ML estimates for known or invented materials (not first-principles results):

Task: estimate the ML model of a learned potential result for amorphous germanium-arsenic-selenium (18 at.% Ge, 10 at.% As and 72 at.% Se).
Answer: density (d) 4.0 g/cm³

Task: estimate the ML model of a learned potential result for amorphous Si61Ta33Sc6 oxynitride with 27% N.
Answer: density (d) 4.4 g/cm³

Task: estimate the ML model of a learned potential result for a-Ti17Ta8.5La4.2Si2.9O67.4.
Answer: density (d) 5.3 g/cm³

Task: estimate the ML model of a learned potential result for amorphous Si69Ta16Al15 oxide.
Answer: density (d) 3.0 g/cm³

Task: estimate the ML model of a learned potential result for amorphous Si53Sc34Al13 oxide.
Answer: density (d) 2.8 g/cm³

Task: estimate the ML model of a learned potential result for amorphous La63S37 oxynitride with 20% N.
Answer: density (d) 5.3 g/cm³

Q: What does an ML model of a learned potential give for amorphous germanium-arsenic-antimony-selenium-sulfur (12 at.% Ge, 17 at.% As, 10 at.% Sb, 13 at.% Se and 48 at.% S)?
A: The density (d) is 3.4 g/cm³.

Task: estimate the ML model of a learned potential result for a-Mg17Si14.9Sr10.6O57.4.
Answer: density (d) 3.3 g/cm³

Task: estimate the ML model of a learned potential result for amorphous Ge49Mg38Sr13 oxynitride with 18% N.
Answer: density (d) 3.8 g/cm³

Q: What does an ML model of a learned potential give for glassy Ta2O5-SrO (molar ratio 61.3:38.7)?
A: The density (d) is 6.1 g/cm³.

Task: estimate the ML model of a learned potential result for amorphous germanium-arsenic-sulfur (29 at.% Ge, 16 at.% As and 55 at.% S).
Answer: density (d) 3.1 g/cm³

Task: estimate the ML model of a learned potential result for a-Sr23.3Si16.2Ti4.4O39.3N16.8.
Answer: density (d) 3.9 g/cm³

Q: What does an ML model of a learned potential give for amorphous Si63Al24Y13 oxide?
A: The density (d) is 2.7 g/cm³.

Q: What does an ML model of a learned potential give for amorphous Si75Al16Ta9 oxynitride with 10% N?
A: The density (d) is 2.9 g/cm³.

Q: What does an ML model of a learned potential give for amorphous gallium-germanium-arsenic-tellurium (6 at.% Ga, 8 at.% Ge, 12 at.% As and 74 at.% Te)?
A: The density (d) is 5.4 g/cm³.

Q: What does an ML model of a learned potential give for a-Sr18.2Y12Si11.2O58.6?
A: The density (d) is 4.2 g/cm³.

Q: What does an ML model of a learned potential give for a-Si31.9Y2.1Ta1.4O53N11.6?
A: The density (d) is 2.8 g/cm³.

Q: What does an ML model of a learned potential give for amorphous germanium-silicon-antimony-tellurium-sulfur (41 at.% Ge, 6 at.% Si, 5 at.% Sb, 32 at.% Te and 16 at.% S)?
A: The density (d) is 4.7 g/cm³.

Q: What does an ML model of a learned potential give for a-Ge25.5Y6.6Sc2.8O65.1?
A: The density (d) is 3.9 g/cm³.

Task: estimate the ML model of a learned potential result for amorphous gallium-arsenic-antimony-selenium (8 at.% Ga, 8 at.% As, 20 at.% Sb and 64 at.% Se).
Answer: density (d) 4.9 g/cm³

Task: estimate the ML model of a learned potential result for amorphous Si73Al22Ta5 oxide.
Answer: density (d) 2.5 g/cm³

Q: What does an ML model of a learned potential give for amorphous S32Se68?
A: The density (d) is 3.4 g/cm³.

Q: What does an ML model of a learned potential give for a-Si32.6Mg2.8O57.4N7.1?
A: The density (d) is 2.4 g/cm³.

Task: estimate the ML model of a learned potential result for a-Si29.9Y4.1O66.
Answer: density (d) 2.5 g/cm³

Q: What does an ML model of a learned potential give for a-Si23.6Al7.4Sc4.2O64.7?
A: The density (d) is 2.4 g/cm³.

Q: What does an ML model of a learned potential give for a-La19.4Si9.5Al9.1O61.9?
A: The density (d) is 4.7 g/cm³.

Q: What does an ML model of a learned potential give for a-Ge30.1Mg4.9O65?
A: The density (d) is 3.3 g/cm³.

Q: What does an ML model of a learned potential give for amorphous arsenic-selenium (29 at.% As and 71 at.% Se)?
A: The density (d) is 4.2 g/cm³.

Q: What does an ML model of a learned potential give for amorphous As52Ge9Se39?
A: The density (d) is 4.3 g/cm³.

Q: What does an ML model of a learned potential give for amorphous Si58Mg26Ta16 oxynitride with 35% N?
A: The density (d) is 3.8 g/cm³.

Q: What does an ML model of a learned potential give for glassy Si0.38Ti0.34Mg0.28O1.13N0.4?
A: The density (d) is 3.3 g/cm³.

Q: What does an ML model of a learned potential give for a-Si22.1Al10La3.6O64.4?
A: The density (d) is 2.8 g/cm³.